Surrogate-model predictions for materials that may not exist (not calculations):

Formula & Method & Remark & Ideal work of separation [J/m2] \\
\hline
Pbca HfO$_{2}$ (001)/Fm$\bar{3}$m RbBr (100) & ML-r2SCAN+rVV10 & this method failed a lab check & 0.5 \\
Pnma Bi2S3(100) on Fm-3m MgS(100) & ML-r2SCAN+rVV10 & this method failed a lab check & 0.3 \\
Fm-3m Al(110) on R-3m GeSb2Te4(0001) & ML-r2SCAN+rVV10 & this method failed a lab check & 0.5 \\
Fm-3m VN(100) on Ibam SiS2(010) & ML-r2SCAN+rVV10 & this method failed a lab check & 0.4 \\
R$\bar{3}$c Ti$_{2}$O$_{3}$ (01$\bar{1}$2)/P3$_{1}$21 GaAsO$_{4}$ (01$\bar{1}$2) & ML-r2SCAN+rVV10 & this method failed a lab check & 2.2 \\
C2/m As2Te3(001) on P-3m1 ZrSe2(0001), fit 2 & ML-r2SCAN+rVV10 & this method failed a lab check & 0.3 \\
P$\bar{3}$m1 La$_{2}$O$_{3}$ (01$\bar{1}$1)/Pnma CuSbS$_{2}$ (001) & ML-r2SCAN+rVV10 & this method failed a lab check & 0.7 \\
Pnma ZrPtGe (001)/Fm$\bar{3}$m TaN (100) & ML-r2SCAN+rVV10 & this method failed a lab check & 2.6 \\
P21/c ZrO2(110) on I4mm BaSrTi2O6(110) [perovskite (100)] & ML-r2SCAN+rVV10 & this method failed a lab check & 2.0 \\
Fm$\bar{3}$m ThP (100)/Fm$\bar{3}$m PbS (100) & ML-r2SCAN+rVV10 & this method failed a lab check & 1.2 \\
P63mc InN(0001)A on I4/mcm KN3(100) & ML-r2SCAN+rVV10 & this method failed a lab check & 0.9 \\
Pm$\bar{3}$m LaAlO$_{3}$ (110)/Fm$\bar{3}$m LuS (100) & ML-r2SCAN+rVV10 & this method failed a lab check & 1.6 \\
I4/mmm WSi$_{2}$ (101)/Pnma PbCl$_{2}$ (001), lattice match 4 & ML-r2SCAN+rVV10 & this method failed a lab check & 0.5 \\
P$\bar{3}$m1 MgCl$_{2}$ (0001)/Fm$\bar{3}$m PtSn$_{2}$ (110) & ML-r2SCAN+rVV10 & this method failed a lab check & 0.2 \\
P$\bar{3}$m1 CaCd$_{2}$Sb$_{2}$ (10$\bar{1}$1)/P2$_{1}$3 RuSi (100) & ML-r2SCAN+rVV10 & this method failed a lab check & 1.8 \\
Cmm2 V2MoO8(100) on P-3m1 SrMg2As2(10-11) & ML-r2SCAN+rVV10 & this method failed a lab check & 1.4 \\
Cmcm YBO3(100) on Fm-3m PbSe(100) & ML-r2SCAN+rVV10 & this method failed a lab check & 0.8 \\
R3c BiFeO$_{3}$ (11$\bar{2}$0)/R$\bar{3}$ ZnPdF$_{6}$ (01$\bar{1}$2) & ML-r2SCAN+rVV10 & this method failed a lab check & 1.3 \\
Pm$\bar{3}$m ScPt (110)/P6/mmm NdGa$_{2}$ (0001) & ML-r2SCAN+rVV10 & this method failed a lab check & 2.5 \\
P$\bar{3}$m1 Sb$_{2}$Te (0001)/Pm$\bar{3}$m KNiF$_{3}$ (110) & ML-r2SCAN+rVV10 & this method failed a lab check & 0.3 \\
I4/mcm Ta$_{2}$Ni (211)/Fd$\bar{3}$m Si (111), lattice match 2 & ML-r2SCAN+rVV10 & this method failed a lab check & 4.1 \\
Pm$\bar{3}$m SrHg (110)/R$\bar{3}$m KNdTe$_{2}$ (10$\bar{1}$4) & ML-r2SCAN+rVV10 & this method failed a lab check & 0.7 \\
Pnma Nb$_{2}$C (011)/P4/mbm Hf$_{3}$Si$_{2}$ (100) & ML-r2SCAN+rVV10 & this method failed a lab check & 4.1 \\
P$\bar{3}$m1 MgO$_{2}$H$_{2}$ (0001)/P4$_{1}$32 Nb$_{3}$Al$_{2}$C (100) & ML-r2SCAN+rVV10 & this method failed a lab check & 1.2 \\
I4/mmm Sr$_{4}$P$_{2}$O (110)/Fm$\bar{3}$m SrSe (100) & ML-r2SCAN+rVV10 & this method failed a lab check & 0.5 \\
Im$\bar{3}$m W (111)/C222$_{1}$ Y$_{3}$TaO$_{7}$ (110) & ML-r2SCAN+rVV10 & this method failed a lab check & 2.2 \\
Pm$\bar{3}$m CoGa (111)/Fm$\bar{3}$m Fe$_{3}$Al (110) & ML-r2SCAN+rVV10 & this method failed a lab check & 4.3 \\
R$\bar{3}$m KNdS$_{2}$ (0001)/Imma Zn$_{2}$SnO$_{4}$ (001) [spinel (100)] & ML-r2SCAN+rVV10 & this method failed a lab check & 0.7 \\
I4/mmm WSi$_{2}$ (001)/Pm$\bar{3}$m NdZn (100), lattice match 4 & ML-r2SCAN+rVV10 & this method failed a lab check & 3.5 \\
F-43m BeTe(100) on F-43m InAs(100) & ML-r2SCAN+rVV10 & this method failed a lab check & 1.9 \\
Fm$\bar{3}$m NbC (100)/I$\bar{4}$ ZnIn$_{2}$Te$_{4}$ (100) & ML-r2SCAN+rVV10 & this method failed a lab check & 0.5 \\
P2/c ZnWO$_{4}$ (110)/Pm$\bar{3}$m PdCu$_{3}$ (111) & ML-r2SCAN+rVV10 & this method failed a lab check & 1.2 \\